Rough figures, taken from calculations and perturbed at random

Crystal, Space group, System, Theory, Result
c-silicon, -, Cl at an interstitial site adjacent to substitutional Sn, approximate HSE06 hybrid DFT, pairing energy (> 0 is attractive) for (Sn_Si-Cl_i)[0] formed from Sn_Si[0] + Cl_i[0] -0.17 eV
wurtzite aluminum nitride, "P6_3mc, no. 186", missing N atom adjacent to a Ca atom occupying an Al lattice site, approximate HSE06 hybrid DFT, pairing energy (> 0 is attractive) for (Ca_Al-v_N)[1-] formed from Ca_Al[1-] + v_N[0] 1.15 eV